A fitted model's guesses.

[ML-r²SCAN with spin–orbit coupling] Sc₂BC₂F (Pnma): spin-splitting parameter α of the conduction band = 0.0000 eV Å
[ML-r²SCAN with spin–orbit coupling] CsMg2P3O10 (Pbcn): spin-splitting parameter α of the conduction band = 0.0000 eV Å
[ML-r²SCAN with spin–orbit coupling] Ag₂SnCl₄ (C2/m): spin-splitting parameter α of the conduction band = 0.0000 eV Å
[ML-r²SCAN with spin–orbit coupling] SrFeGeB₁₂ (Pbcn): spin-splitting parameter α of the conduction band = 0.0000 eV Å
[ML-r²SCAN with spin–orbit coupling] Na₂GeTe₃ (P2₁/c): spin-splitting parameter α of the conduction band = 0.0000 eV Å
[ML-r²SCAN with spin–orbit coupling] K3VCl2F6 (C2/m): spin-splitting parameter α of the conduction band = 0.0000 eV Å
[ML-r²SCAN with spin–orbit coupling] K2ZnI4 (P-1): spin-splitting parameter α of the conduction band = 0.0000 eV Å
[ML-r²SCAN with spin–orbit coupling] Rb₃Fe(CN)₆ (P2₁/c): spin-splitting parameter α of the conduction band = 0.0000 eV Å
[ML-r²SCAN with spin–orbit coupling] Cd₃PoO₂(BO₃)₂ (C2/m): spin-splitting parameter α of the conduction band = 0.0000 eV Å
[ML-r²SCAN with spin–orbit coupling] NaPb₂ScO₆ (R3): spin-splitting parameter α of the conduction band = 0.0557 eV Å
[ML-r²SCAN with spin–orbit coupling] ZrHg₉Se₂O₂F₁₄ (P1̄): spin-splitting parameter α of the conduction band = 0.0000 eV Å
[ML-r²SCAN with spin–orbit coupling] Rb₂ZrAs₂S₆ (P3̄): spin-splitting parameter α of the conduction band = 0.0000 eV Å
[ML-r²SCAN with spin–orbit coupling] Mg2O(CN2) (P63/mmc): spin-splitting parameter α of the conduction band = 0.0000 eV Å
[ML-r²SCAN with spin–orbit coupling] CaLa₂W₂Se₃O₁₁ (Pnma): spin-splitting parameter α of the conduction band = 0.0000 eV Å
[ML-r²SCAN with spin–orbit coupling] PrMgGeF (P4/nmm): spin-splitting parameter α of the conduction band = 0.0000 eV Å
[ML-r²SCAN with spin–orbit coupling] Sn₁₂H₁₂Br₄O₂ (C2/c): spin-splitting parameter α of the conduction band = 0.0000 eV Å